Zr2Cu5Al (#55); ML-GGA-PBEsol; room-temperature resistivity: 34.2 μΩ·cm
Ba2TiZrN4 (#99); ML-r²SCAN; mh*: 0.79 m₀
a-SiO2/a-HfO2 interface with Sn–Ta oxide interlayer (cation ratio 75:25); ML-r²SCAN (remark: a learned potential made the glass; this method failed a lab check; the HfO2 is largely crystalline); threshold voltage shift: -0.092 V
Fr2AgF5 (#15); ML-r²SCAN; conduction-band effective mass: 7.7 m₀